Machine-learning estimates, not calculations

At the ML-predicted r²SCAN+rVV10 level, D022 NbGa3(001)/fcc palladium(111) shows a W_sep of 3.89 J m-2.
According to ML-predicted r²SCAN+rVV10, orthorhombic Pt2Ge3(100)/tetragonal cadmium tin arsenide (101) (remark: this method failed a lab check: work of separation) has a W_sep of 1.74 J m-2.